Values estimated by a neural network for possibly hypothetical materials.

compound  space group  case  theory  result
Ta2Si3Au  Cmcm, orthorhombic  -  ML-r2SCAN  density of states at the Fermi level 0.311 per eV per atom
Na6Au2O  Fm-3m  (110) surface  ML-r2SCAN  isotropic surface stress f (tensile positive) 0.37 N/m
Al4Cu2Ni  Cmmm, orthorhombic  -  ML-r2SCAN  formation energy per atom including spin-orbit coupling -0.34 eV per atom
Hg4Se3S  Pmm2, orthorhombic  -  ML-r2SCAN+rVV10  magnetization M 0.000 Bohr magnetons per atom
Sn4AlPd3Ba2  P-4m2, tetragonal  -  ML-r2SCAN  formation energy per atom including spin-orbit coupling -0.68 eV per atom
Sc2F3  Imm2, orthorhombic  -  ML-r2SCAN+U  max. plasma freq. 2.05 eV
CuMn2Sr2BaTe6  P-1, triclinic  -  ML-r2SCAN+rVV10 shifted to the HSE06 gap  energy at which direct absorption first reaches 1 per micrometre 1.75 eV
CsMgAlH6  Imma  -  ML-r2SCAN  magnetization M 0.000 Bohr magnetons per atom